All values below are estimates from a machine-learned model of what the named method would give, not calculations or measurements. Some random noise has been added.

Using estimated HSE06, we find that the vacancy-dopant cluster binding energy (amount by which the neutral cluster lies below all its isolated neutral parts) for a monovacancy with three P and one Bi substituted in its first shell in silicon is 7.13 eV.
Evaluating the defect binding energy (pair and separate parts all uncharged, positive means bound) for substitutional Br immediately neighbouring Sb on a host lattice site in germanium with estimated HSE06 gives 1.04 eV.
Going by estimated HSE06, the pair binding strength (energy by which the neutral pair lies below its separate neutral constituents) for a complex of a single Sc atom replacing Ge and a vacancy on the Si sublattice at nearest-neighbour separation in SiGe, ordered as zinc blende (the real alloy is random) should be 3.1 eV.
Using estimated HSE06, we find that the neutral-interstitial binding energy for a vacancy decorated with three Te on adjacent substitutional sites in silicon with one Ru atom in an interstitial position attached is 1.4 eV.
Going by estimated HSE06, the overall binding energy for a dopant-vacancy complex of composition BiPV in Ge (Fd-3m) (remark: all defects neutral) should be about 3.17 eV.
